# Surrogate-model predictions

When the SrSnO<sub>3</sub>/Ba<sub>0.5</sub>Ca<sub>0.5</sub>SnO<sub>3</sub> heterojunction grown on NdScO<sub>3</sub>(001) is calculated with an ML model of a dielectric-dependent hybrid + SOC (remark: this method failed a lab check), the conduction band offset (Ba<sub>0.5</sub>Ca<sub>0.5</sub>SnO<sub>3</sub> relative to SrSnO<sub>3</sub>) is -0.3 eV.
We ran an ML model of a dielectric-dependent hybrid + SOC on the β-Al<sub>0.25</sub>In<sub>0.5</sub>Ga<sub>1.25</sub>O<sub>3</sub>/β-AlIn<sub>0.25</sub>Ga<sub>0.75</sub>O<sub>3</sub> heterojunction grown on β-Al<sub>0.5</sub>Ga<sub>1.5</sub>O<sub>3</sub>(001) (remark: this method failed a lab check) and found that its valence band offset (β-Al<sub>0.25</sub>In<sub>0.5</sub>Ga<sub>1.25</sub>O<sub>3</sub> relative to β-AlIn<sub>0.25</sub>Ga<sub>0.75</sub>O<sub>3</sub>) is 0.4 eV.
When Zn<sub>2</sub>Cu<sub>3</sub>O<sub>5</sub> (011) in P222, no. 16 is calculated with ML-r2SCAN meta-GGA, the γ<sub>surf</sub> is 1.1 J/m².
When (ZrO<sub>2</sub>)<sub>0.74</sub>(SrO)<sub>0.15</sub>(WO<sub>3</sub>)<sub>0.11</sub> glass is calculated with ML-r2SCAN meta-GGA (remark: a learned potential made the glass), the zero-frequency dielectric constant is 20.
We ran ML-r²SCAN+rVV10 on orthorhombic YAlO<sub>3</sub>(100) grown on trigonal Ag<sub>2</sub>BaS<sub>2</sub>(0001) (remark: this method failed a lab check) and found that its interfacial work of separation is 0.8 J/m².
When Sn<sub>2</sub>Cs<sub>9</sub>H<sub>3</sub>Br<sub>10</sub> in R3m, no. 160 is calculated with ML-r²SCAN+rVV10 (remark: without LO-TO splitting), the top zone-centre optical mode is 1111 1/cm.
When a neutral Po vacancy in Sm4B3Po in I4/mmm (Po-rich) is calculated with ML-r2SCAN meta-GGA, the E<sub>f</sub> is 3.3 eV.
When AlInAcH in P3m1, no. 156 is calculated with ML-HSE06 hybrid DFT, the estimated bandgap is 0.5 eV.
We ran ML-r2SCAN meta-GGA on a dilute In dopant in fcc Al and found that its E<sub>sol</sub> relative to the pure solute element is 0.8 eV.
When a substitutional Ge impurity at the P site (GeP) in Zn<sub>7</sub>P<sub>10</sub> in Fdd2, no. 43 is calculated with ML-DD-RSH-CAM (remark: further charges may be stable), the (0/-) defect level above the top of the valence band is 0.6 eV.
When Au<sub>7</sub>Sr<sub>2</sub>Sb in P-4m2, no. 115 is calculated with ML-r2SCAN meta-GGA, the estimated bandgap is 0.0 eV.
We ran ML-r2SCAN meta-GGA on a neutral C vacancy in Ta2Re7C14 in Ama2 (C-rich) and found that its E<sub>f</sub> is 1.0 eV.
When MoThHf<sub>3</sub>O<sub>11</sub> in P1, no. 1 is calculated with ML-r2SCAN meta-GGA, the formation energy per atom is -3.4 eV/atom.
When ScIr2Si2 in I4/mmm is calculated with ML-r2SCAN meta-GGA, the electron-phonon resistivity at 300 K is 21 μΩ cm.
When filled skutterudite Fe<sub>4</sub>BaSb<sub>12</sub> (301) is calculated with ML-r2SCAN meta-GGA, the work function Φ is 4.3 eV.
We ran ML-r²SCAN+rVV10 on Si<sub>33</sub>B<sub>67</sub> glass (at.%, density 2.494 g/cm³) (remark: a learned potential made the glass) and found that its tensile modulus is 219 GPa.